# Estimates from a network trained on simulations for real and hypothetical materials

Calculations on gadolinium molybdate (Gd2Mo3O12) (Pbcn) with ML-r²SCAN yield a hole mass (along c) of 14 m_e.